{"formula": "NbMn₃GeB₆", "sg": "I4₁22", "xc": "ML-r2SCAN", "remark": "without LO-TO splitting", "ω_max(Γ) [cm-1]": 840}
{"formula": "RuNiY₂O₇", "sg": "Imma", "xc": "ML-r2SCAN+U", "remark": "without LO-TO splitting", "ω_max(Γ) [cm-1]": 721}